Mg4Zn2Rh (space group R-3m, no. 166) by ML-r²SCAN → plasma frequency 5.25 eV
GdCr2InTe8 (space group C2/m, no. 12) by ML-r2SCAN+rVV10 → plasma frequency 2.13 eV
TiNi2B2 (space group C2/c, no. 15) by ML-r²SCAN → plasma frequency 3.31 eV
Ti4Ga8Pd17Au4 (space group C2/m, no. 12) by ML-r²SCAN → plasma frequency 2.82 eV
La9ScSiTe11 (space group I4/m, no. 87) by ML-r2SCAN+rVV10 → plasma frequency 3.20 eV
Mn6InP (space group C2, no. 5) by ML-r²SCAN → plasma frequency 1.76 eV
Ti2CuPd (space group P4mm, no. 99) by ML-r²SCAN → plasma frequency 3.85 eV
La6CoNiV2 (space group I4/mmm, no. 139) by ML-r²SCAN → plasma frequency 2.58 eV
La2Pt3Zn6 (space group P-62m, no. 189) by ML-r²SCAN → plasma frequency 4.03 eV
RuRhSi (space group R-3m, no. 166) by ML-r²SCAN → plasma frequency 6.53 eV
Sr12GeAs3N4 (space group Im-3, no. 204) by ML-r²SCAN → plasma frequency 1.18 eV
La6GeRh2 (space group Immm, no. 71) by ML-r²SCAN → plasma frequency 1.75 eV
La2Al3Sn4 (space group Cmce) by ML-r²SCAN → plasma frequency 3.50 eV
Ti2ZnHg2Ge3Pt (space group P-4m2) by ML-r²SCAN → plasma frequency 2.40 eV
ZrZnIn2Pt5Rh2 (space group P21/c) by ML-r²SCAN → plasma frequency 3.48 eV
Mg11Sn7Pd2Rh3 (space group P1, no. 1) by ML-r²SCAN → plasma frequency 3.32 eV